Surrogate-model predictions

## P63mc MgTe(10-10) on P41212 TeO2(100)
surrogate r²SCAN+rVV10 results
work of separation: 0.96 J/m2